# Output of a DFT surrogate for materials that may not exist (not simulated directly)

Q: What does ML-hybrid DFT (HSE06) give for a (11-20) slab of Hg3Bi2O6 (R-3c, rhombohedral) (from the bulk band edges)?
A: The E_vac − E_VBM is 6.14 eV.

Q: What does ML-hybrid DFT (HSE06) give for a (130) slab of MnCaSiO4 (Cmcm, orthorhombic) (from the bulk band edges)?
A: The E_vac − E_VBM is 5.36 eV.

Task: estimate the ML-hybrid DFT (HSE06) result for the (110) surface of SiCd2TeS2 (Cmc21) (from the bulk band edges).
Answer: E_vac − E_VBM 5.63 eV

Task: estimate the ML-r2SCAN+rVV10 result for a (001) slab of La2Te3 (P21/m, monoclinic) (from the bulk band edges).
Answer: E_vac − E_VBM 4.97 eV